A fitted model's guesses for real and hypothetical materials:

Formula  Functional  Remark  n-SBH [eV]
VPd2 on ZnS(001)  ML-r2SCAN with HSE06 band edges  this method failed a lab check  1.26